Calculated results with some random noise added

We ran approximate HSE06 on the Ga-on-Al substitution next to Zn on the Al sublattice in α-Al2O3 and found that its depth of the +1/0 level below the CBM is 7.66 eV.
When Fe on Ga's site next to Li on Ga's site in β-Ga2O3 is calculated with approximate HSE06, the -1/-2 transition level relative to the CBM (downward) is 1.91 eV.
We ran approximate HSE06 on Sc occupying one Zr site adjacent to F on the O sublattice in monoclinic ZrO2 (P21/c) and found that its +1/0 thermodynamic level below the CBM is 4.83 eV.
We ran approximate HSE06 on the N_O-H_i pair in bixbyite Y2O3 and found that its transition level below conduction band (0/-2) is 0.77 eV.
We ran approximate HSE06 on the nearest-neighbour pair of the C_O substitutional defect and C at a site normally held by O in polar orthorhombic HfO2 (remark: the host may rearrange around C_O–C_O(+6); C_O–C_O(+6) may not be converged; C_O–C_O(+4) may not be converged; a level of C_O–C_O may be missing) and found that its transition level below conduction band (+6/+4) is 4.49 eV.
When Au on Si's site next to interstitial Fe in silicon is calculated with approximate HSE06, the charge transition level (+1/0) below the conduction band minimum is 0.28 eV.
We ran approximate HSE06 on C on O's site next to La on Hf's site in HfZrO4 (Pc) (an ordered alloy) and found that its +1/-1 level below the conduction band minimum is 2.16 eV.
We ran approximate HSE06 on carbon replacing an oxygen atom in hexagonal La2O3 (remark: the host may rearrange around C_O(+2)) and found that its transition level below conduction band (+2/0) is 2.1 eV.
We ran approximate HSE06 on a complex of an As atom occupying a Ga site and an As_Ga substitution in zinc-blende GaAs (F-43m) (remark: the host may rearrange around As_Ga–As_Ga(0)) and found that its charge transition level (+2/0) below the conduction band minimum is 0.77 eV.
When a complex of the V_O defect and interstitial H at nearest-neighbour separation in tetragonal GeO2 is calculated with approximate HSE06 (remark: the atom fills the vacancy; at or just beyond a band edge in HSE06), the energy of the +1/-1 transition below the conduction band bottom is -0.41 eV.